Properties predicted by machine learning (not simulated directly).

ML-r²SCAN+rVV10 run on C18H34N4O10U (P-1) finished: predicted band gap = 2.40 eV